A fitted model's guesses for materials that may not exist

Task: estimate the ML-r2SCAN+rVV10 with HSE06 band edges result for monolayer α-In2Se3 (tetrahedral In down) on In(001) (remark: this method failed a lab check).
Answer: n-type Schottky barrier height 0.15 eV

Task: estimate the ML-r2SCAN+rVV10 result for amorphous Ga52Zr27Ta21 oxide (remark: a learned potential made the glass).
Answer: formation energy per atom -2.73 eV atom⁻¹